Surrogate-model predictions

Compound & Functional & Remark & Ideal work of separation [J/m²] \\
\hline
P-3m1 La2O3(0001) on R3m BaTiO3(11-20) & estimated r2SCAN+rVV10 & - & 1.45 \\
Nb$_2$GaC(10$\bar{1}$0) on top of NiF$_2$(110) & estimated r2SCAN+rVV10 & this method failed a lab check: work of separation & 1.2 \\